Calculated results with some random noise added

compound; symmetry; system; functional; remark; (4-/6-) thermodynamic transition level above the valence band edge [eV]
hafnia; Pca2₁; Ta incorporated on the Hf sublattice complexed with Si incorporated on the Hf sublattice; approximate HSE; "some electrons of Si_Hf–Ta_Hf(-4) may be the host's own; some electrons of Si_Hf–Ta_Hf(-6) may be the host's own; Si_Hf–Ta_Hf(-6) may not be converged; the host may rearrange around Si_Hf–Ta_Hf(-6); the host may rearrange around Si_Hf–Ta_Hf(-4)"; 5.48